Q: What does ML-DFT-r2SCAN give for a (311) slab of La₃Cu₃Ag [No. 12]?
A: The work function is 3.00 eV.

Q: What does ML-r2SCAN+rVV10 give for ordered BaTe₀.₅S₀.₅ [No. 59]?
A: The energy of formation is -2.26 eV/atom.

Q: What does ML-r2SCAN+rVV10 give for TlGaAsP₁₅ [No. 1]?
A: The shear modulus is 18.1 GPa.

Q: What does ML-DFT-r2SCAN give for Cs₃RbPb₂Ga₂ [No. 112]?
A: The mean lattice thermal conductivity with one isotope of each element at 300 K by the Boltzmann equation in r2SCAN is 0.240 W/(m K).

Q: What does ML-r2SCAN+D3 give for amorphous As41Ga11Se48 (remark: a learned potential made the glass)?
A: The formation energy is -0.14 eV/atom.

Q: What does ML-r2SCAN with HSE06 band edges give for Zr₃Cu₄Si₂ in contact with InAlP₂(110) (remark: this method failed a lab check)?
A: The electron barrier is 0.93 eV.

Q: What does ML-r2SCAN+rVV10 give for Nd7Y2Sb7Se10 [Amm2] (remark: 4f levels left out)?
A: The estimated band gap is 0.00 eV.

Task: estimate the ML-HSE06+SOC result for the interface of In₀.₅₆₂₅Al₀.₀₆₂₅Ga₀.₃₇₅As with In₀.₆₂₅Al₀.₃₇₅As₀.₄₃₇₅P₀.₅₆₂₅ on InP(110) (remark: this method failed a lab check).
Answer: electron barrier from the first layer into the second 0.48 eV